tetragonal K2HgO2 [No. 139]
functional: ML-r2SCAN meta-GGA
mean electron mass: 1.25 m_e

Cu2MgSbS4 [I-42m], (110) surface
functional: ML-r2SCAN+rVV10
work function: 5.28 eV

Ti3WC4 [C2/m]
functional: ML-r2SCAN meta-GGA
bulk modulus: 297 GPa

tetragonal NiScAl2(102) surface [No. 123]
functional: ML-r2SCAN meta-GGA
surface energy: 1.57 J/m2

a-Ga0.6Ta0.4O1.9–Ge interface
functional: ML-r2SCAN with hybrid band edges
remark: a learned potential made the glass; this method failed a lab check
electron barrier: 1.68 eV

amorphous Al40La36Si24 oxynitride with 7% N
functional: ML-HSE06 hybrid DFT
remark: a learned potential made the glass
predicted gap with tail states: 4.78 eV

tetragonal Ca3Sb [No. 86]
functional: ML-r2SCAN meta-GGA
predicted band gap: 0.00 eV

amorphous Al-Sc-O (cation ratio Al:Sc = 74:26)
functional: ML-r2SCAN+rVV10
remark: a learned potential made the glass
Young's modulus: 147 GPa

Th4P3Pd2N [P4/nmm]
functional: ML-r2SCAN meta-GGA
predicted band gap: 0.00 eV

rhombohedral ZnMnO3 [No. 161]
functional: ML-r2SCAN meta-GGA
mean linear thermal expansion at 300 K: 7.7 ppm/K

monoclinic LaYTiO5 [No. 15]
functional: ML-r2SCAN meta-GGA
static permittivity: 25.1

Al2SnO4 [Ama2]
functional: ML-HSE06 hybrid DFT
electronic permittivity: 3.30